Compound; Space group; Case; Theory; Remark; Ionization potential (IP) [eV]
InAl2As3; Cmc21, #36; (1 5 0) surface; ML-r2SCAN; -; 5.50
Cs4VSi3Se10; Pnc2, #30; (1 0 0) surface; ML-r²SCAN+rVV10; -; 4.34
NaCa2Lu2AsSe2Te2; C2/m, #12; (2 0 1) surface; ML-r²SCAN+rVV10; -; 4.57
BeBi4O7; C2/c, #15; (0 0 1) surface; ML-r2SCAN; -; 5.25
double perovskite Ba2MgTeO6; -; (1 1 0) surface; ML-PBEsol; -; 5.74
KAgCuSeO4; I-4; (100) surface; ML-r²SCAN+rVV10; -; 5.09
WO2(CrO4); P21/c, #14; (1 0 0) surface; ML-r2SCAN; -; 8.69
ZnGa2SiO6; P42/nmc, #137; (2 0 1) surface; ML-r²SCAN+rVV10; -; 7.24
Zn(TaO3)2·H2O; P21/c, #14; (0 1 0) surface; ML-r2SCAN; -; 7.03
CaCoSiAs3S7; P1; (01-1) surface; ML-r2SCAN; -; 5.56
Cs2Pt2V2OS7; P21, #4; (1 0 -1) surface; ML-r²SCAN+U+rVV10; -; 4.62
Ba3AlO4F; I4/mcm, #140; (1 0 0) surface; ML-r2SCAN; -; 3.16
Rb6Si18Hg3Ge5; R32, #155; (20-25) surface; ML-r2SCAN; -; 3.53
Cs5SbO5; Pna21, #33; (0 1 0) surface; ML-r2SCAN; -; 2.29
CsZn4As3; P21/c; (011) surface; ML-r²SCAN+rVV10; -; 3.39
NiZrWN4; P2/c; (111) surface; ML-r2SCAN; -; 5.11
In3AuF6; R-3; (01-12) surface; ML-r2SCAN; -; 5.42
Ba2TlTaO6; C2/m, #12; (1 1 1) surface; ML-r2SCAN; -; 5.95
GdVO3; Pc, #7; (0 0 1) surface; ML-PBEsol; -; 3.46
BeAlGa3SiBN7; P4/nmm; (101) surface; ML-r2SCAN; -; 5.48
MgSe; P-43m, #215; (3 1 1) surface; ML-r2SCAN; -; 6.10
Pb2HgF6; Cmce, #64; (1 3 1) surface; ML-r2SCAN; -; 7.29
CaDy2Ta2WN6; C2221, #20; (0 0 1) surface; ML-r²SCAN+rVV10; 4f levels left out; 3.11
PdSiS3; C2/m, #12; (0 0 1) surface; ML-r²SCAN+rVV10; -; 6.28